Estimated by a model fitted to DFT

Task: estimate the surrogate r²SCAN+rVV10 result for the rhombohedral KLaO2(0001)/trigonal AgScSe2(10-10) interface.
Answer: interfacial work of separation 0.37 J m-2

Q: What does surrogate r²SCAN+rVV10 give for Fm-3m Co(110) on R-3m RbLaS2(10-14) (remark: this method failed a lab check: work of separation)?
A: The interfacial work of separation is 1.13 J m-2.

Q: What does surrogate r²SCAN+rVV10 give for the antiperovskite Ti3AlN(100)/hexagonal LaSeF(10-10) interface (remark: this method failed a lab check: work of separation)?
A: The interfacial work of separation is 0.96 J m-2.

Q: What does surrogate r²SCAN+rVV10 give for the hexagonal MoC(10-10)/cubic RuAl(111) interface?
A: The interfacial work of separation is 4.83 J m-2.

Q: What does surrogate r²SCAN+rVV10 give for the monoclinic TaAs2(10-1)/orthorhombic PtGe2(110) interface?
A: The interfacial work of separation is 1.15 J m-2.

Q: What does surrogate r²SCAN+rVV10 give for the trigonal CaZn2As2(10-11)/trigonal La2O2S(01-11) interface?
A: The interfacial work of separation is 1.17 J m-2.

Q: What does surrogate r²SCAN+rVV10 give for the fcc Cu(111)/tetragonal Nb5Se4(110) interface?
A: The interfacial work of separation is 1.71 J m-2.

Q: What does surrogate r²SCAN+rVV10 give for the hexagonal Ti(10-11)/rhombohedral KErS2(0001) interface (remark: this method failed a lab check: work of separation)?
A: The interfacial work of separation is 0.43 J m-2.

Q: What does surrogate r²SCAN+rVV10 give for the cubic HoTe(100)/cubic YN(100) interface (remark: this method failed a lab check: work of separation)?
A: The interfacial work of separation is 0.78 J m-2.

Task: estimate the surrogate r²SCAN+rVV10 result for the D022 NbGa3(101)/hexagonal LaBr3(11-20) interface (remark: this method failed a lab check: work of separation).
Answer: interfacial work of separation 0.48 J m-2

Task: estimate the surrogate r²SCAN+rVV10 result for the orthorhombic HfSi2(010)/tetragonal BaWO4(112) interface (remark: this method failed a lab check: work of separation).
Answer: interfacial work of separation 0.97 J m-2

Q: What does surrogate r²SCAN+rVV10 give for the D022 NbGa3(001)/fcc Rh(111) interface?
A: The interfacial work of separation is 4.44 J m-2.